Machine-learning estimates, not calculations

compound; theory; remark; interfacial work of separation [J/m2]
NdMg2(100) (Fd-3m)/TaNi3(010) (Pmmn) interface; surrogate r2SCAN+rVV10; -; 3.81
Ta5B6(111) (Cmmm)/BaSnO3(100) (Pm-3m) interface; surrogate r2SCAN+rVV10; this method failed a lab check: work of separation; 2.49
SrHg(110) (Pm-3m)/Pd7Se2(100) (P2_1/c) interface; surrogate r2SCAN+rVV10; -; 2.4
P6/mmm YCo5(10-10) on Pm-3m SrTiO3(100); surrogate r2SCAN+rVV10; this method failed a lab check: work of separation; 2.29
I4/mmm TaNi2(001) on Pm-3n Mo3Si(100); surrogate r2SCAN+rVV10; -; 4.91
Ni2Ge(100) (Pnma)/NdCd(110) (Pm-3m) interface; surrogate r2SCAN+rVV10; -; 2.79
Ce(001)–ZrC(001) interface; surrogate r2SCAN+rVV10; this method has passed no lab check, and failed one on pairs that react; 2.31
BaMoO3(100) (Pm-3m)/CaCN2(01-12) (R-3m) interface; surrogate r2SCAN+rVV10; this method failed a lab check: work of separation; 1.23